Throughout this document, values are a machine-learned model's estimates of what the named functional would produce, not calculations or measurements. Some random noise has been added.

The best-site segregation energy that ML-estimated r2SCAN assigns to Mg occupying one Si site at the interface between Zr2Cu (relaxed from COD 1524981) and Si(001) (remark: an idealized interface) is -3.20 eV.
Q: What is the ML-estimated r2SCAN relaxed work of separation (impurity left on the energetically preferred surface) for α-MoB-type WB(112) coated with Ag(111), with 12.1 F atoms per square nanometre at the boundary (remark: not checked against measurements)? A: about 0.8 J/m2.
For the W(110)/orthorhombic perovskite-type CaZrO3(001) stack with 9.8e14 atoms/cm² of Cr between the layers (remark: this method failed a lab check: a work of adhesion's change between two substrates), we find the ML-estimated r2SCAN+rVV10 relaxed interfacial work of separation to be 2.1 J/m².
The predicted pairing energy (isolated neutral defects minus neutral pair, positive if bound) for substitutional Fe in the first coordination shell of interstitial Co in germanium, using ML-estimated HSE06, is 1.5 eV.
For the Tl(0001)/rhombohedral MoB2-type MoB2(01-12) junction incorporating Cl at 12.4 atoms per nm² (remark: this method has passed no lab check, and failed one on pairs that react), the relaxed separation work (lower of the values for leaving the impurity on the film or on the substrate) expected from ML-estimated r2SCAN+rVV10 is 1.3 J/m².
In ML-estimated HSE06, the capture energy (drop in energy on adding one neutral interstitial to the neutral cluster) associated with W at an interstitial site trapped by the B3V cluster in silicon is about 4.1 eV.
Applied to Mo at an interstitial site at the interface of SiGe(001) with an overlayer of TiSi (remark: an idealized interface), ML-estimated r2SCAN gives the interfacial segregation energy (energy at the preferred interface site, taking the semiconductor interior as zero) as -2.16 eV.
ML-estimated r2SCAN puts the segregation energy for N at a site normally held by Ge at the interface of Sn on Ge(001) (remark: an idealized interface) at about -1.64 eV.
For the Cu interstitial at the interface of Ti on SiGe(110) (remark: an idealized interface), the interface segregation energy (lowest-energy interface site minus semiconductor bulk site) expected from ML-estimated r2SCAN is about -1.6 eV.
What does ML-estimated r2SCAN+rVV10 give for the work of adhesion (energy per area to part the interface into relaxed surfaces, leaving the impurity where the energy is lower) of Rh(001) bonded to polar orthorhombic hafnia-type HfO2(100) with N at 0.15 monolayer coverage in between (remark: this method failed a lab check: a work of adhesion's change between two substrates)? 1.81 J/m2.
The ML-estimated HSE06 data give the binding energy (neutral pair relative to its separate neutral parts, positive if bound) for N at an interstitial site in the first coordination shell of Te substituting for N in AlN as 3.1 eV.
In the ML-estimated r2SCAN+rVV10 description of the Au(111)/BeO(11-20) (wurtzite structure) stack with 3.9 F atoms per square nanometre between the layers (remark: this method failed a lab check: a work of adhesion's change between two substrates), the work of separation is about 0.9 J/m2.
We consider the complex formed when an interstitial N atom joins the vacancy-centred Be2V cluster in Si, for which the ML-estimated HSE06 neutral-interstitial binding energy is about 4.3 eV.
Result for Sc at an interstitial site at the boundary between Ge(001) and a film of Hf5Sn3 (remark: an idealized interface), ML-estimated r2SCAN level, segregation energy (final minus initial energy as the dopant leaves the semiconductor interior for the best interface site): about -3.2 eV.
In the case of the Na interstitial bound to a vacancy decorated with two Sn on adjacent substitutional sites in silicon, the neutral-interstitial binding energy from ML-estimated HSE06 is about 1.6 eV.
